crystal & method & valence band offset ΔE$_{v}$ (positive if lower in the substrate) [eV] \\
\hline
rhombohedral Bi$_{2}$Se$_{3}$(0001)/tetragonal MgF$_{2}$(110) & ML-r2SCAN+rVV10 with HSE06 band edges & 5.46 \\
cubic PbS(110)/cubic BP(110) & ML-r2SCAN+rVV10 with HSE06 band edges & 0.14 \\